Machine-learning estimates, not calculations

* β-Ga2O3 (C2/m), Fe on Ga's site next to I on O's site: ML-predicted HSE (remark: shallow levels aren't counted) transition level above valence band (+1/0) 3.07 eV